* Ta2Ru5InSi2 (P4/mbm): ML-DFT-r2SCAN ε_2^inter(1 eV) 15.5
* BaIrIn3 (Pnma): ML-DFT-r2SCAN ε_2^inter(1 eV) 30.6
* tetragonal Sr-Pd-In-Ga compound Sr2Pd3InGa4 (No. 115): ML-DFT-r2SCAN ε_2^inter(1 eV) 31.6
* Zr4CoCu2Mg (Imm2): ML-DFT-r2SCAN ε_2^inter(1 eV) 41.7
* rhombohedral Y-Pt-Pd compound Y2Pt3Pd (No. 166): ML-DFT-r2SCAN ε_2^inter(1 eV) 40.0
* Sr4CoSb3O12 (Im-3m): ML-r²SCAN+U ε_2^inter(1 eV) 0.78
* tetragonal La-Ru-Au compound LaRuAu (No. 129): ML-DFT-r2SCAN ε_2^inter(1 eV) 29.8
* hexagonal scandium trialuminide (No. 194): ML-DFT-r2SCAN ε_2^inter(1 eV) 35.5
* CuAuCrO5 (C2/m): ML-r²SCAN+U ε_2^inter(1 eV) 5.9
* orthorhombic Ti-Ga compound TiGa2 (No. 63): ML-DFT-r2SCAN ε_2^inter(1 eV) 30.5
* triclinic Hf2AlGa4NiRu (No. 1): ML-DFT-r2SCAN ε_2^inter(1 eV) 32.2
* Sr6La3Cu4Ge6Au2 (R3m): ML-r²SCAN+rVV10 ε_2^inter(1 eV) 16.9
* Ti2IrAu2 (Cmmm): ML-DFT-r2SCAN ε_2^inter(1 eV) 32.1
* Y2Pd3Ge3 (Pmmm): ML-DFT-r2SCAN ε_2^inter(1 eV) 30.7
* tetragonal Ca-Rh-Bi compound Ca3Rh8Bi (No. 127): ML-DFT-r2SCAN ε_2^inter(1 eV) 53.5
* tetragonal Pt4GeC (No. 123): ML-DFT-r2SCAN ε_2^inter(1 eV) 28.2